Estimates from a network trained on simulations for materials that may not exist:

La-Ir-Cu-Sn compound La2IrCu3Sn4 in P-4m2 by ML-r²SCAN => absorption cross section per unit volume of a small sphere in water from 400 to 700 nm 18.5 μm²/μm³
La-Pt-Ag compound La2PtAg3 in Cm by ML-r²SCAN => absorption cross section per unit volume of a small sphere in water from 400 to 700 nm 22.1 μm²/μm³
Ca-Hf-Pt compound CaHfPt10 in P3 by ML-r²SCAN => absorption cross section per unit volume of a small sphere in water from 400 to 700 nm 13.4 μm²/μm³
La2AlSi3 in Imm2 by ML-r²SCAN => absorption cross section per unit volume of a small sphere in water from 400 to 700 nm 16.5 μm²/μm³
Eu-Zn-Sn compound EuZnSn in P63/mmc by ML-r²SCAN => absorption cross section per unit volume of a small sphere in water from 400 to 700 nm 15.2 μm²/μm³
Ti2Ta2Rh in I4/mmm by ML-r²SCAN => absorption cross section per unit volume of a small sphere in water from 400 to 700 nm 14.4 μm²/μm³
titanium molybdenum gold carbide (Ti3Mo7Au2C4) in R3 by ML-r²SCAN => absorption cross section per unit volume of a small sphere in water from 400 to 700 nm 11.1 μm²/μm³
Ba7Ge3N2 in Cmmm by ML-r²SCAN => absorption cross section per unit volume of a small sphere in water from 400 to 700 nm 15.5 μm²/μm³